Surrogate-model predictions

When a PdCu₃(110) (Pm3̄m)/Zr₂Se(110) (Pnnm) stack is calculated with estimated r²SCAN+rVV10, the work of separation is 3.48 J/m². We ran estimated r²SCAN+rVV10 on an Ag(111) (Fm3̄m)/Ta₅N₆(0001) (P6₃/mcm) stack and found that its work of separation is 2.13 J/m². When the Ta-terminated TaN(0001) (tungsten carbide type)/Ir(001) interface is calculated with estimated r²SCAN+rVV10 (remark: this method has passed no lab check, and failed one on pairs that react), the work of separation is 6.97 J/m². We ran estimated r²SCAN+rVV10 on a Bi₂Ir₂O₇(110) (Fd3̄m)/ScTaO₄(110) (P2/c) stack (remark: this method failed a lab check: work of separation) and found that its work of separation is 2.29 J/m². When a Th(111) (Fm3̄m)/Pd(111) (Fm3̄m) stack is calculated with estimated r²SCAN+rVV10, the work of separation is 4.75 J/m². We ran estimated r²SCAN+rVV10 on Na(110) on LaPO4(010) (monazite structure) (remark: this method failed a lab check: a work of adhesion's change between two substrates) and found that its work of separation is 0.49 J/m². We ran estimated r²SCAN+rVV10 on a Sb(0001) (R3̄m)/YPt₂(110) (Fd3̄m) stack and found that its work of separation is 1.76 J/m². We ran estimated r²SCAN+rVV10 on a Li₃P(101̄0) (P6₃/mmc)/SrCl₂(111) (Fm3̄m) stack and found that its work of separation is 0.28 J/m². We ran estimated r²SCAN+rVV10 on Pmmm KAuO2(011) on I4/mmm Bi2O2Te(101) and found that its work of separation is 0.6 J/m². When a Mo₂GaC(101̄0) (P6₃/mmc)/Ba₂PbO₄(110) (I4/mmm) stack is calculated with estimated r²SCAN+rVV10 (remark: this method failed a lab check: work of separation), the work of separation is 1.85 J/m². We ran estimated r²SCAN+rVV10 on a ScGe₂(010) (Cmcm)/YB₁₂(100) (Fm3̄m) stack and found that its work of separation is 3.24 J/m². We ran estimated r²SCAN+rVV10 on a Ti₉Se₂(010) (Pbam)/ScSe(100) (Fm3̄m) stack and found that its work of separation is 1.17 J/m².